| Formula | Symmetry | Theory | Result |
|---|---|---|---|
| Ca3B2O5Se | P4/mmm | ML-r2SCAN meta-GGA | minimum lattice thermal conductivity 1.30 W/(m K) |
| In6Hf3La2H5 | Fm-3m | ML-r2SCAN meta-GGA | sunlight absorbed by an opaque piece 42.2 % |
| Gd5O3 | I4/mcm | ML-r2SCAN meta-GGA | cohesive energy 5.83 eV/atom |
| Y2Pt5Si2 | P4/mmm | ML-r2SCAN meta-GGA | resistivity times mean free path along worst axis 28.8 ×10⁻¹⁶ Ω m² |